formula; symmetry; case; functional; result
Sn₂Ge₉Zn₂; P222₁; -; ML-HSEsol; energy of formation 0.0 eV per atom
FrAg3In4; Pnma; neutral Fr vacancy, Fr-rich; ML-r2SCAN; defect formation energy 1.5 eV